Machine-learning estimates, not calculations

[ML-HSE06] bulk 2H-WSe2, Ti substituting for W directly beside Sc substituting for W (remark: shallow levels aren't counted): energy of the +1/0 transition above the valence band top = 0.01 eV
[ML-predicted HSE06] HfO2 in Pca21, F_O-C_i pair (remark: shallow levels aren't counted): energy of the -3/-5 transition above the valence band top = 5.9 eV
[surrogate HSE06] α-quartz GeO2 in P3121, As_O-Zn_Ge complex (remark: shallow levels aren't counted): ε(+3/+2) referenced to the valence band edge = 1.56 eV
[surrogate HSE06] α-Al2O3, Be_Al-Cu_i complex (remark: shallow levels aren't counted): transition level above valence band (0/-2) = 7.64 eV
[ML-predicted HSE06] α-quartz SiO2, substitutional arsenic on the oxygen sublattice paired with calcium substituting for silicon (remark: shallow levels aren't counted): energy of the 0/-1 transition above the valence band top = 3.78 eV
[ML-HSE06] zircon, ZrSiO4, interstitial Be as a nearest neighbour of F substituting for O (remark: shallow levels aren't counted): energy of the +1/-1 transition above the valence band top = 5.56 eV
[ML-predicted HSE06] β-Ga2O3 in C2/m, Ca occupying one Ga site with a single P atom replacing Ga as its nearest neighbour (remark: shallow levels aren't counted): transition level above valence band (+1/-1) = 4.04 eV
[ML-HSE06] hexagonal La2O3 in P-3m1, extra Li atom between lattice sites adjacent to the Cl interstitial (remark: shallow levels aren't counted): energy of the +1/0 transition above the valence band top = 2.48 eV
[ML-HSE06] β-SiC, one Te atom in place of a host Si atom and one Cl atom in place of a host C atom on neighbouring sites (remark: shallow levels aren't counted): transition level above valence band (+4/+3) = 0.21 eV
[ML-estimated HSE06] wurtzite GaN, C_N-Y_Ga complex (remark: shallow levels aren't counted): +3/0 ionization level above the VBM = 0.31 eV
[ML-predicted HSE06] zinc-blende GaAs, Te at a site normally held by As immediately neighbouring Na substituting for Ga (remark: shallow levels aren't counted): energy of the 0/-1 transition above the valence band top = 0.09 eV
[ML-HSE06] β-Si3N4, In_Si-Sn_Si pair (remark: shallow levels aren't counted): location of ε(0/-1) above the valence band edge = 0.6 eV
[estimated HSE06] cubic In2O3, Ti at an In site beside substitutional S on the O sublattice (remark: shallow levels aren't counted): transition level above valence band (+7/+5) = 0.53 eV
[ML-predicted HSE06] wurtzite AlN in P63mc, Zn_Al-Zn_Al complex (remark: shallow levels aren't counted): -1/-2 thermodynamic level (from VBM) = 1.76 eV
[ML-estimated HSE06] rutile SnO2 in P42/mnm, interstitial Li next to interstitial vanadium (V, which isn't a vacancy) (remark: shallow levels aren't counted): (2+/3+) level relative to the valence band maximum = 1.99 eV
[surrogate HSE06] crystalline InGaZnO4, with Ga and Zn ordered in rows, fluorine on the oxygen site next to a Fe_i interstitial (remark: shallow levels aren't counted): (+2/+1) level measured from the valence band maximum = 2.33 eV
[ML-predicted HSE06] wurtzite ZnO in P63mc, first-neighbour pair formed by a single O vacancy and a single Be interstitial (remark: shallow levels aren't counted): transition level above valence band (+4/+2) = 0.69 eV
[surrogate HSE06] Si-I, N_i defect and interstitial Li side by side (remark: shallow levels aren't counted): transition level for +1/0 relative to the VBM = 0.17 eV
[surrogate HSE06] HfZrO4 in Pc, Ba on the Zr sublattice as a nearest neighbour of a vacancy on the Zr sublattice, an ordered alloy (remark: shallow levels aren't counted): -4/-6 thermodynamic level (from VBM) = 2.64 eV
[ML-predicted HSE06] HfSiO4 in I41/amd, nearest-neighbour configuration of one S atom in place of a host O atom and the C-on-Hf substitution (remark: shallow levels aren't counted): transition level above valence band (-3/-4) = 6.16 eV
[surrogate HSE06] cubic diamond (C), V_C defect and one Mo atom in place of a host C atom on neighbouring sites (remark: shallow levels aren't counted): 0/-1 ionization level above the VBM = 2.99 eV
[estimated HSE06] monoclinic ZrO2 in P21/c, C on Zr's site next to Re on Zr's site (remark: shallow levels aren't counted): thermodynamic 0/-1 level above the valence band = 3.85 eV
[ML-estimated HSE06] ZnTe in F-43m, Cl_i-F_i complex (remark: shallow levels aren't counted): ε(0/-2) − E_V = 0.92 eV
[ML-predicted HSE06] MgO in Fm-3m, lanthanum in place of one magnesium atom next to nitrogen substituting for oxygen (remark: shallow levels aren't counted): transition level for +2/+1 relative to the VBM = 0.62 eV
[surrogate HSE] c-BN, complex of the vanadium interstitial and substitutional Zr on the B site (remark: shallow levels aren't counted): (+/0) level relative to the valence band maximum = 3.98 eV
[ML-HSE06] orthorhombic Si2N2O, Ti_Si substitutional defect with the N monovacancy as its nearest neighbour (remark: shallow levels aren't counted): +1/0 ionization level above the VBM = 2.5 eV
[ML-HSE06] zinc-blende GaSb in F-43m, interstitial Ni atom next to a single W atom replacing Ga (remark: shallow levels aren't counted): energy of the 0/-1 transition above the valence band top = 0.67 eV
[ML-HSE06] rhombohedral LaAlO3, Ca-on-Al substitution directly beside an interstitial Al atom (remark: shallow levels aren't counted): transition level above valence band (+3/+2) = 0.21 eV
[ML-estimated HSE06] SiGe, ordered as zinc blende (the real alloy is random), P on Si's site next to S on Si's site (remark: shallow levels aren't counted): +3/+2 charge-state transition energy above the VBM = 0.06 eV
[estimated HSE06] anatase TiO2, complex of a Se_O substitution and Y in place of one Ti atom (remark: shallow levels aren't counted): thermodynamic +3/+1 level above the valence band = 1.7 eV